A (112)-oriented surface of YAu4Cd2 (I4/mmm) was studied in an ML model of the study of adsorption in HSE06+D4 (starting from r²SCAN's structures), where its H adsorption energy (HSE06+D4) equals -0.17 eV.
Within ML-r²SCAN, ordered Hf0.5Ti0.5Ir (P4/mmm) is found to have a predicted band gap Eg of 0.00 eV.
a Ga0.6875Al0.3125Sb/In0.3125Ga0.6875As0.4375Sb0.5625 heterostructure on a (001) InP substrate was studied in ML-HSE06+SOC (remark: this method failed a lab check), where its conduction band offset (In0.3125Ga0.6875As0.4375Sb0.5625 relative to Al0.3125Ga0.6875Sb) equals -0.56 eV.
Within ML-r²SCAN, NaLiC12 (P6/mmm) is found to have a rigidity modulus of 104 GPa.
A (010)-oriented surface of SrFe2O4 (Pnma) was studied in ML-r²SCAN+U+rVV10, where its surface energy per unit area equals 1.34 J m-2.
Within ML-r²SCAN, amorphous Pd67Bi18Ti15 oxide (remark: a learned potential made the glass) is found to have a static dielectric constant ε0 of 20.2.
amorphous Si0.12Te0.27Se0.61 was studied in ML-HSE (remark: a learned potential made the glass), where its predicted band gap (tail states excluded) equals 1.83 eV.
Ni7Co2O10 (P-1) was studied in ML-r²SCAN+U, where its E_f equals -1.21 eV per atom.
MgHg2Cl6 (P-1) was studied in ML-r²SCAN+rVV10, where its conduction-band effective mass equals 0.55 m₀.
Within ML-r²SCAN, amorphous Mo73B27 (remark: a learned potential made the glass) is found to have a density ρ of 9.09 g/cc.
ScCo in contact with α-Ga2O3(0001) was studied in ML-r²SCAN with HSE06 band edges (remark: this method failed a lab check), where its n-type Schottky barrier height equals -0.09 eV.
Within ML-r²SCAN, a (110)-oriented surface of TaNb4S4 (I4/m) is found to have a surface energy per unit area of 0.90 J m-2.
Within an ML model of a dielectric-dependent hybrid+SOC, an Ag0.5K0.5NbO3/KTaO3 heterostructure on a (001) SrTiO3 substrate (remark: this method failed a lab check) is found to have a conduction band offset (KTaO3 relative to K0.5Ag0.5NbO3) of 0.57 eV.
Within ML-r²SCAN+rVV10, Sr2AuP (Fm-3m) is found to have an E_f of -1.06 eV per atom.
Within ML-r²SCAN+rVV10 with HSE06 band edges, a film of R-3m KLaO2(10-14) on P3121 GeO2(10-10) is found to have a valence band offset (KLaO2 relative to GeO2) of 1.72 eV.
Within ML-r²SCAN+rVV10 with HSE06 band edges, Fm-3m SrO(100) on P42/mnm GeO2(100) is found to have a valence band offset (SrO relative to GeO2) of 3.23 eV.